Estimated by a model fitted to DFT

## iron(110)/rutile-type zinc fluoride (100)
estimated r2SCAN+rVV10 results
remark: this method has passed no lab check, and failed one on pairs that react
work of separation: 1.3 J/m^2

## dicobalt silicide (101) on fcc cobalt(100)
estimated r2SCAN+rVV10 results
work of separation: 4.5 J/m^2